Estimated by a model fitted to DFT

ML-estimated HSE06 run on cubic In2O3, indium substituting for oxygen paired with substitutional selenium on the oxygen sublattice (remark: shallow levels aren't counted) finished: thermodynamic +3/+1 level above the valence band = 1.81 eV
ML-HSE06 run on monoclinic HfO2 (space group P21/c), vacant Hf site beside N on the O site (remark: shallow levels aren't counted) finished: transition level above valence band (-2/-3) = 3.12 eV
ML-estimated HSE06 run on bixbyite Sc2O3, B on Sc's site next to interstitial Cr (remark: shallow levels aren't counted) finished: ε(0/-1) above the valence band maximum = 4.86 eV
ML-HSE06 run on monoclinic ZrO2 (space group P21/c), 1NN complex of one K atom in an interstitial position with a single Ca atom replacing Zr (remark: shallow levels aren't counted) finished: thermodynamic charge transition level (+1/-1) from the valence band = 1.11 eV
surrogate HSE06 run on 4H-SiC, 1NN complex of a single K interstitial with a vacant C site (remark: shallow levels aren't counted) finished: 0/-1 ionization level above the VBM = 2.17 eV
ML-HSE06 run on α-quartz SiO2, Fe substituting for Si next to S at an O site (remark: shallow levels aren't counted) finished: +3/+2 thermodynamic level (from VBM) = 0.02 eV
ML-estimated HSE06 run on SiGe, ordered as zinc blende (the real alloy is random), Bi substituting for Si beside Ba in place of one Si atom (remark: shallow levels aren't counted) finished: transition level above valence band (+1/0) = 0.46 eV
ML-HSE06 run on wurtzite AlN, Mo_Al-O_i complex (remark: shallow levels aren't counted) finished: -2/-3 ionization level above the VBM = 5.58 eV
ML-predicted HSE06 run on antiferrodistortive SrTiO3, rhenium in place of one titanium atom beside cadmium substituting for strontium (remark: shallow levels aren't counted) finished: (+3/+2) level measured from the valence band maximum = 2.14 eV
ML-HSE06 run on alpha-quartz GeO2 (space group P3121), nearest-neighbour configuration of a vacant O site and a single Be atom replacing Ge (remark: shallow levels aren't counted) finished: transition level for -1/-2 relative to the VBM = 4.41 eV
ML-estimated HSE06 run on bixbyite Y2O3, Mn_i defect directly beside one Sc atom in place of a host Y atom (remark: shallow levels aren't counted) finished: 0/-1 ionization level above the VBM = 5.02 eV
ML-predicted HSE06 run on beta-Si3N4 (space group P63/m), La_Si substitution paired with a vacancy on the Si site (remark: shallow levels aren't counted) finished: -4/-5 thermodynamic level (from VBM) = 4.14 eV
estimated HSE06 run on Hf0.5Zr0.5O2 in hafnia's polar orthorhombic form, with Hf and Zr in alternate (001) planes, single C interstitial directly beside As substituting for Zr (remark: shallow levels aren't counted) finished: +3/+1 charge-state transition energy above the VBM = 3.07 eV
ML-estimated HSE06 run on 2H-WS2 (space group P63/mmc), Br_S substitutional defect directly beside the W interstitial (remark: shallow levels aren't counted) finished: transition level above valence band (+2/+1) = 0.51 eV